amorphous La72Se28 oxide; ML-DFT (r2SCAN) (remark: a learned potential made the glass); ΔE$_{form}$: -2.9 eV per atom
β-Al1.25In0.5Ga0.25O3/β-Al1.5In0.5O3 on β-AlGaO3(−201); an ML model of a dielectric-dependent hybrid+SOC (remark: this method failed a lab check); conduction band offset E$_c$(β-Al$_{1.5}$In$_{0.5}$O$_3$) − E$_c$(β-Al$_{1.25}$In$_{0.5}$Ga$_{0.25}$O$_3$): 0.4 eV
(110)-oriented Zr$_3$Ge surface (space group P4$_2$/n); ML-r2SCAN+rVV10; E$_{vac}$ − E$_F$: 3.5 eV
Au$_2$Pd$_9$V (space group Pmc2$_1$); ML-DFT (r2SCAN); bulk resistivity at room temperature: 27 micro-ohm cm